Neural-network predictions for possibly hypothetical materials.

Formula	Symmetry	Functional	Shear modulus [GPa]
Re14Zr6CN29	No. 20	ML-DFT (r2SCAN)	142
Tb6Y2Fe2Sn3C8	Pmm2	ML-DFT (r2SCAN)	55
Bi3Ga2GdO6	No. 166	ML-DFT (r2SCAN)	43.6
SnZn2Ca2As4	No. 12	ML-r2SCAN+rVV10	27.3
PtNi4Hf	No. 216	ML-r2SCAN+rVV10	114
Sn3Ti10SbN6O16	No. 36	ML-DFT (r2SCAN)	35.6
Ga2Co4Sr3	No. 12	ML-DFT (r2SCAN)	25.0
Cu10BaO6	No. 14	ML-r2SCAN+U	9.2